Estimates for ideal, clean interfaces

Task: estimate the ML-r2SCAN+rVV10 result for matlockite-type PbBrF(001)/rhombohedral LaCuO2(01-12).
Answer: work of separation 0.33 J/m²

Q: What does ML-r2SCAN+rVV10 give for trigonal NiTe2(0001)/D019 Ti3Al(0001)?
A: The work of separation is 2.19 J/m².

Task: estimate the ML-r2SCAN+rVV10 result for tetragonal FeNi(001)/cubic K2PdCl6(111) (remark: this method failed a lab check: work of separation).
Answer: work of separation 1.73 J/m²

Q: What does ML-r2SCAN+rVV10 give for orthorhombic NiSi(001)/α-Co2Si(100)?
A: The work of separation is 4.29 J/m².

Task: estimate the ML-r2SCAN+rVV10 result for Fm-3m Cu(100) on R-3m Bi4Se3(0001).
Answer: work of separation 1.17 J/m²

Task: estimate the ML-r2SCAN+rVV10 result for hexagonal WB2(0001)/B2 NdHg(100).
Answer: work of separation 3.54 J/m²

Q: What does ML-r2SCAN+rVV10 give for P-6m2 MoP(10-10) on Fm-3m Ir(110)?
A: The work of separation is 4.39 J/m².

Q: What does ML-r2SCAN+rVV10 give for cubic Mo3Ge(111)/hexagonal AlB2(0001)?
A: The work of separation is 4.08 J/m².

Task: estimate the ML-r2SCAN+rVV10 result for B2 NdCd(110)/hexagonal LaBr3(11-20) (remark: this method failed a lab check: work of separation).
Answer: work of separation 0.57 J/m²

Task: estimate the ML-r2SCAN+rVV10 result for Cmcm ZrSi2(001) on P6/mmm BaAg5(11-21).
Answer: work of separation 1.75 J/m²

Q: What does ML-r2SCAN+rVV10 give for MAX-phase Ti2GaN(0001)/rhombohedral BiFeO3(11-20) (remark: this method failed a lab check: work of separation)?
A: The work of separation is 5.08 J/m².

Q: What does ML-r2SCAN+rVV10 give for spinel MgSc2S4(110)/orthorhombic perovskite GdGaO3(001)?
A: The work of separation is 1.37 J/m².

Task: estimate the ML-r2SCAN+rVV10 result for cubic LaPt2(111)/tetragonal CuAu(101).
Answer: work of separation 2.67 J/m²

Q: What does ML-r2SCAN+rVV10 give for P63/mmc MoSe2(0001) on P63mc ZnS(10-10)?
A: The work of separation is 0.25 J/m².

Q: What does ML-r2SCAN+rVV10 give for P6/mmm TiB2(10-12) on P63/mmc Hf2S(0001)?
A: The work of separation is 4.8 J/m².

Q: What does ML-r2SCAN+rVV10 give for the Rh(001)–NiGe(111) interface (remark: this method has passed no lab check, and failed one on pairs that react)?
A: The work of separation is 4.26 J/m².

Q: What does ML-r2SCAN+rVV10 give for cubic AlP(100)/orthorhombic La3TaO7(100)?
A: The work of separation is 2.02 J/m².

Task: estimate the ML-r2SCAN+rVV10 result for CsCl-type TiTc(111)/cubic KMgF3(110) (remark: this method failed a lab check: work of separation).
Answer: work of separation 0.83 J/m²

Task: estimate the ML-r2SCAN+rVV10 result for α-Tl(0001)/tetragonal CrO2(110).
Answer: work of separation 1.1 J/m²

Task: estimate the ML-r2SCAN+rVV10 result for orthorhombic FeAl3Si2(100)/rutile-type RuO2(100).
Answer: work of separation 3.18 J/m²

Task: estimate the ML-r2SCAN+rVV10 result for cubic NbN(100)/tetragonal Nb5Si3(100).
Answer: work of separation 3.17 J/m²

Q: What does ML-r2SCAN+rVV10 give for hexagonal Sr(10-10)/hexagonal Ru7B3(0001)?
A: The work of separation is 2.78 J/m².

Q: What does ML-r2SCAN+rVV10 give for Co2Si-type Ni2Ge(001)/SiO2(100) (I-42d) (remark: this method failed a lab check: work of separation)?
A: The work of separation is 2.19 J/m².

Task: estimate the ML-r2SCAN+rVV10 result for hexagonal AuSn(0001)/antifluorite Ir2P(111).
Answer: work of separation 2.38 J/m²

Q: What does ML-r2SCAN+rVV10 give for Fd-3m LaRu2(110) on Fd-3m YPt2(110)?
A: The work of separation is 3.9 J/m².

Task: estimate the ML-r2SCAN+rVV10 result for B2 PrHg(111)/α-Ti3AlC2(0001).
Answer: work of separation 2.77 J/m²

Q: What does ML-r2SCAN+rVV10 give for tetragonal Sn(110)/cubic Li2S(110) (remark: this method failed a lab check: work of separation)?
A: The work of separation is 0.45 J/m².

Task: estimate the ML-r2SCAN+rVV10 result for orthorhombic PtSi(100)/rhombohedral RbSmO2(0001) (remark: this method failed a lab check: work of separation).
Answer: work of separation 0.79 J/m²

Task: estimate the ML-r2SCAN+rVV10 result for tetragonal Zr5Te4(100)/tetragonal CuAlS2(110) (remark: this method failed a lab check: work of separation).
Answer: work of separation 0.81 J/m²

Task: estimate the ML-r2SCAN+rVV10 result for I4/m Hf5Te4(100) on I4/mcm Mo2B(101).
Answer: work of separation 2.15 J/m²

Q: What does ML-r2SCAN+rVV10 give for monoclinic NbSe3(10-1)/α-Li3N(10-10) (remark: this method failed a lab check: work of separation)?
A: The work of separation is 0.55 J/m².

Task: estimate the ML-r2SCAN+rVV10 result for rhombohedral TlBiS2(10-14)/cubic SrZrO3(110).
Answer: work of separation 0.85 J/m²